Estimates, from a fitted model

Columns: ML-estimated thermal conductivity λ [W/mK]; ML-estimated Young's modulus [GPa]; ML-estimated formation enthalpy [eV/atom]; ML-estimated Debye θ [K]; ML-estimated incompressibility [GPa]
Cu0.55Ag0.4In0.3Al0.7Te2 | 1.21, 51, -0.40, 198, 45.3
Ho11Ta3V2O29 | 1.40, 188, -3.58, 413, 146
GaRbTe2 | 1.16, 25.6, -0.83, 146, 17.7
Ga4C3 | 10.3, 219, 0.16, 522, 141
KSbTe2 | 0.80, 33.5, -0.56, 163, 24.1
Pb(Si3S4)2 | 1.52, 38.1, -0.60, 240, 26.2
Ba2Y2S5 | 1.42, 75, -2.41, 277, 56
Be0.08Zn0.92Se | 6.0, 79, -0.87, 282, 67
CuAlSeO | 2.36, 93, -1.50, 306, 89
Sr0.2Ca0.8O | 8.1, 176, -3.24, 568, 108
SiNiO | 8.5, 197, -1.29, 522, 149
LiSe | 1.60, 40.3, -1.04, 262, 27.5
ZnTiSe3 | 1.21, 55, -1.05, 227, 42.9
SrFPbBi0.9Sb0.1S3 | 0.77, 61, -1.44, 214, 44.5
BaZrSe3 | 0.79, 67, -1.89, 223, 61
LiTbZnTe3 | 1.01, 44.5, -1.14, 190, 32.5
Ba6CuP5 | 1.05, 57, -1.18, 225, 42.1
ZnSiSb2 | 12.8, 83, -0.06, 280, 59
CaLi2Hg2O4 | 2.21, 71, -1.65, 250, 62
Cs2Sn3OF12 | 1.38, 52, -2.75, 253, 36.7
MnAsS3 | 2.80, 47.8, -0.53, 251, 32.0
Cu0.646Tl0.034Ag0.3InSe2 | 1.49, 51, -0.49, 203, 52
TiZr2Se6 | 2.92, 55, -1.39, 219, 38.2
Pr4Y6S15 | 1.61, 89, -2.39, 307, 78
PdP | 17.7, 134, -0.49, 295, 136
Tm0.6Ta0.4O2 | 2.54, 208, -3.64, 412, 159
EuFe2As1.4P0.6 | 3.04, 101, -0.75, 265, 47.5
VGeO3 | 6.9, 166, -2.18, 495, 136